ML estimates for materials that may not exist

Y₅Si₃/F-terminated diamond (110) Schottky junction by ML-r2SCAN with HSE06 band edges (remark: this method failed a lab check) → hole barrier 4.57 eV